These calculated values have been blurred a little, so none is exact.

As for interstitial hafnium diffusion in zinc-blende CdTe (F-43m, 4+ charge state), the E_mig for 3D diffusion with approximate HSE06 hybrid DFT comes out at about 1.54 eV.
Turning to monolayer h-BN on Cu(110), the approximate r2SCAN+rVV10 energy per unit area to separate the interface into unrelaxed slabs amounts to 0.0 J/m^2.
Note that the approximate r2SCAN meta-GGA GB segregation free energy for Pb in the Al matrix (T = 800 K) is about -0.83 eV.
Density functional theory with approximate HSE06 hybrid DFT puts the Eb (positive if bound) for neutral pair from neutral constituents for Ge on Si's site next to vanadium (V, which isn't a vacancy) on Si's site in 4H-SiC (P63mc) at 0.1 eV.
Using approximate HSE06 hybrid DFT, we find that the transition level ε(−/2+) measured down from the CBM for N on O's site next to N on O's site in wurtzite ZnO (P63mc) is 0.52 eV.
System: an antimony telluride (0001)/strontium metaniobate (011) stack; functional: approximate r2SCAN+rVV10 with HSE06 band edges; CBO (Sb2Te3 − SrNb2O6): about -2.07 eV.
The predicted E_mig for 3D diffusion for V(N)-mediated S(N) diffusion in zinc-blende BN (F-43m, 2+ charge state), using approximate r2SCAN meta-GGA, is about 7.34 eV.
For reference, the approximate r2SCAN meta-GGA E(impurity in Ge) − E(impurity in Si) for a substitutional Sb impurity (Ge or Si site) at the Ge-on-Si(110) interface (1.59×10¹⁴ atoms/cm²) is about 0.03 eV.
We consider Sn on Si's site next to interstitial K in alpha-quartz SiO2 (P3221), for which the approximate HSE06 hybrid DFT Eb (positive if bound) for (Sn(Si)-K(i))^• formed from Sn(Si)^× + K(i)^• is about 0.46 eV.
Approximate HSE06 hybrid DFT metastable transition level ε(2+/3+) measured from the VBM for Mo(In)–V(In) in bixbyite In2O3 (Ia-3) (remark: the host may rearrange around Mo_In–v_In(+3)): 0.98 eV.
The diffusivity activation energy EA for V(Nb)-mediated Ge(Nb) diffusion in bcc Nb (Im-3m), according to approximate r2SCAN meta-GGA, is 2.67 eV.
Question: For a HfGa3/c-BN(001) Schottky junction (remark: this method failed its lab check), what is the n-type SBH in approximate r2SCAN with HSE06 band edges? Answer: about 2.78 eV.
The approximate HSE06 hybrid DFT prediction for the transition level ε(4−/2−) measured from the VBM of C(O)–V(O) in polar orthorhombic HfO2 (Pca2_1) is 5.72 eV.
Using approximate HSE06 hybrid DFT, we find that the Eb (positive if bound) for neutral pair from neutral constituents for F(O)–V(O) in monoclinic HfO2 is 0.41 eV.
Approximate r2SCAN meta-GGA predicts the Eb (positive if bound) for (Ga(Hf)-Ti(Hf))′ formed from Ga(Hf)′ + Ti(Hf)^× for Ga on Hf's site next to Ti on Hf's site in HfZrO4 (Pc, an ordered alloy) to be -0.28 eV.
The approximate HSE06 hybrid DFT value of the metastable transition level ε(5+/6+) measured down from the CBM for C on O's site next to interstitial H in HfO2 (Pca21) (remark: C_O–H_i(+5) may not be converged) is 4.72 eV.
